Surrogate-model predictions

cubic iron (110)/cubic iron monosilicide (110) interface; estimated r2SCAN+rVV10 (remark: this method failed a lab check: work of separation); interface separation energy: 3.92 J m-2
cubic hafnium nitride (100)/tetragonal HgCdTe2 (001) [zincblende (100)] interface; estimated r2SCAN+rVV10 (remark: this method failed a lab check: work of separation); interface separation energy: 1.3 J m-2
CsCl-type TbMg (111)/trigonal hafnium ditelluride (0001) interface; estimated r2SCAN+rVV10; interface separation energy: 1.8 J m-2
interface between barium (110) and magnesium tungstate (−111); estimated r2SCAN+rVV10 (remark: this method failed a lab check: a work of adhesion's change between two substrates); work of interfacial separation per unit area: 1.33 J m-2
Al(001) on CaTiO3(100) (orthorhombic perovskite structure); estimated r2SCAN+rVV10 (remark: this method failed a lab check: a work of adhesion's change between two substrates); work of interfacial separation per unit area: 1.12 J m-2
face-centered cubic gold (111)/tetragonal BaCu2O2 (100) interface; estimated r2SCAN+rVV10 (remark: this method failed a lab check: work of separation); interface separation energy: 1.21 J m-2
tetragonal Hf5Te4 (100)/rhombohedral cadmium cyanamide (11-20) interface; estimated r2SCAN+rVV10 (remark: this method failed a lab check: work of separation); interface separation energy: 0.7 J m-2
face-centered cubic platinum (100)/tetragonal iron platinum (001) interface; estimated r2SCAN+rVV10; interface separation energy: 6.58 J m-2
CaF2-type nickel disilicide (110)/cubic thorium mononitride (100) interface; estimated r2SCAN+rVV10; interface separation energy: 2.33 J m-2
body-centered cubic sodium (100)/tetragonal Ti5Se4 (110) interface; estimated r2SCAN+rVV10; interface separation energy: 0.59 J m-2
tetragonal PdHg (110)/cubic HoTl (110) interface; estimated r2SCAN+rVV10; interface separation energy: 2.16 J m-2
tetragonal Ti5Te4 (100)/cubic strontium oxide (100) interface; estimated r2SCAN+rVV10 (remark: this method failed a lab check: work of separation); interface separation energy: 0.27 J m-2
tetragonal TiAlN2 (001) [rock salt (100)]/full-Heusler Co2FeAl (111) interface; estimated r2SCAN+rVV10; interface separation energy: 3.3 J m-2
Pbcm TlF(100) on Pnma GdScO3(110); estimated r2SCAN+rVV10; interface separation energy: 0.88 J m-2
tetragonal dinickel boride (101)/NiAs-type rhodium monotelluride (10-11) interface; estimated r2SCAN+rVV10; interface separation energy: 3.02 J m-2
cubic hafnium nitride (100)/t-ZrO2 (100) interface; estimated r2SCAN+rVV10 (remark: this method failed a lab check: work of separation); interface separation energy: 1.84 J m-2